Estimated by a model fitted to DFT

K-ended cubic perovskite-type KMgF₃(001) with a Ce(111) overlayer by ML-r²SCAN+rVV10 (remark: this method failed a lab check: a work of adhesion's change between two substrates) -> ideal work of separation 0.63 J m-2
P2/c ZnWO4(110) on P-3m1 Sm2O2S(0001) by ML-r²SCAN+rVV10 -> ideal work of separation 1.42 J m-2
P-6m2 NbN(10-10) on P-3m1 HfTe2(0001) by ML-r²SCAN+rVV10 -> ideal work of separation 0.43 J m-2
Y-ended aluminium diboride-type YB₂(112̄1) with a Pd(111) overlayer by ML-r²SCAN+rVV10 (remark: this method has passed no lab check, and failed one on pairs that react) -> ideal work of separation 3.3 J m-2
ScRh₃(110)/Mg(0001) interface by ML-r²SCAN+rVV10 -> ideal work of separation 3.28 J m-2
TaB₂(101̄2)/InP(110) interface by ML-r²SCAN+rVV10 (remark: this method failed a lab check: work of separation) -> ideal work of separation 2.08 J m-2
LaZn₅(0001)/SrSi₆N₈(010) interface by ML-r²SCAN+rVV10 (remark: this method failed a lab check: work of separation) -> ideal work of separation 1.93 J m-2
P42/mnm MoO2(001) on Fm-3m YSb(100) by ML-r²SCAN+rVV10 -> ideal work of separation 1.28 J m-2